Predictions of a model fitted to DFT for known or invented materials (not first-principles results).

| Crystal | Symmetry | Method | m_h* (DOS) [m_0] |
|---|---|---|---|
| triclinic Pb12H8RhN3O5 | P-1 | ML-r2SCAN+rVV10 | 3.56 |
| triclinic Li3V2Si6RhO18 | P-1 | ML-r2SCAN+U | 11.8 |
| rhombohedral TlErTe2 | R-3m | ML-r2SCAN+rVV10 | 0.222 |
| tetragonal Ge16H6O10Cu2 | I4_122 | ML-r2SCAN+rVV10 | 4.1 |
| rhombohedral MgMnSc2O6 | R-3 | ML-r2SCAN+U | 3.67 |
| rhombohedral CaThN2 | R-3m | ML-r²SCAN | 4.2 |
| Ca2TcO3(CrO4) | Cm | ML-r2SCAN+U | 7.7 |
| orthorhombic K5TiCl8 | Cmmm | ML-r2SCAN+U+rVV10 | 10.6 |
| Li6Ag6H5Br2Cl5 | Pmma | ML-r²SCAN | 2.43 |
| orthorhombic Sc2FeCo3P3O15 | Pna2_1 | ML-r2SCAN+U | 16.4 |
| monoclinic K3RbOs2O8 | Pm | ML-r²SCAN | 15.5 |
| orthorhombic LaScRe2Pb2O12 | Pmm2 | ML-r2SCAN+U | 3.9 |
| monoclinic TlMoBr3Cl3 | Cm | ML-r2SCAN+U+rVV10 | 2.85 |
| Ti2FCl3 | Pmn21 | ML-r2SCAN+U+rVV10 | 14.2 |
| triclinic BiNiMnO6 | P-1 | ML-r²SCAN | 4.0 |
| C12H15N5O3 | P-1 | ML-r2SCAN+rVV10 | 9.3 |
| C7F14IN10NdO6 | P-1 | ML-r2SCAN+rVV10 | 13.7 |
| triclinic CsRbPtSe2 | P-1 | ML-r2SCAN+rVV10 | 2.84 |
| orthorhombic Cs2ZnSi | Cmcm | ML-r²SCAN | 1.66 |
| orthorhombic FrKBr2 | C222_1 | ML-r2SCAN+rVV10 | 5.3 |
| Na5Y5B6O19 | P21/c | ML-r²SCAN | 7.9 |
| orthorhombic GeSiF6 | Fmmm | ML-r2SCAN+rVV10 | 4.9 |
| FrAg2HPtF12 | C2 | ML-r²SCAN | 11.7 |
| tetragonal Cs2SnIBrCl2 | I4mm | ML-r2SCAN+rVV10 | 0.62 |